Machine-learning estimates, not calculations

[ML-predicted HSE06] wurtzite AlN, nearest-neighbor pair of zinc in place of one aluminum atom and silicon replacing an aluminum atom (remark: shallow levels aren't counted): +1/0 ionization level above the VBM = 0.41 eV
[ML-estimated HSE06] o-HfO2 in Pca21, Ta on the Hf sublattice next to the Lu-on-Hf substitution (remark: shallow levels aren't counted): transition level above valence band (-4/-5) = 5.68 eV